According to ML-r2SCAN+rVV10, a tungsten(110) coating on Al-ended Ti₂AlN(0001) (remark: this method failed a lab check) has a work of separation of 4.56 J/m2. According to ML-r2SCAN+rVV10, Ta(110) on B-ended Ta2B(001) (CuAl2 structure) (remark: this method failed a lab check) has a work of separation of 5.52 J/m2. At the ML-r2SCAN+rVV10 level, an iridium(001) coating on yttrium orthoaluminate (010) (remark: this method failed a lab check) shows a work of separation of 2.34 J/m2. At the ML-r2SCAN+rVV10 level, an iron(110) coating on sodium oxide (110) (remark: this method failed a lab check) shows a work of separation of 1.48 J/m2. At the ML-r2SCAN+rVV10 level, an aluminum(111) coating on Si-ended pentatungsten trisilicide (110) (remark: this method failed a lab check) shows a work of separation of 2.31 J/m2. At the ML-r2SCAN+rVV10 level, a nickel monoaluminide (110) coating on C49-type titanium disilicide (001) (remark: this method failed a lab check) shows a work of separation of 2.94 J/m2. At the ML-r2SCAN+rVV10 level, a thallium(0001) coating on Ru-ended ruthenium monosilicide (111) (remark: this method failed a lab check) shows a work of separation of 1.64 J/m2. According to ML-r2SCAN+rVV10, a bismuth(0001) coating on sodium chloride (001) (remark: this method failed a lab check) has a work of separation of 0.21 J/m2. According to ML-r2SCAN+rVV10, Rh(111) on IrSi(011) (MnP structure) (remark: this method failed a lab check) has a work of separation of 4.12 J/m2. According to ML-r2SCAN+rVV10, a palladium(001) coating on dimolybdenum nitride (001) (remark: this method failed a lab check) has a work of separation of 3.75 J/m2. At the ML-r2SCAN+rVV10 level, a nickel monoaluminide (110) coating on lanthanum gallate (010) (remark: this method failed a lab check) shows a work of separation of 2.23 J/m2. According to ML-r2SCAN+rVV10, a cerium(001) coating on TaN-ended ditantalum nitride (11−21) (remark: this method failed a lab check) has a work of separation of 3.18 J/m2.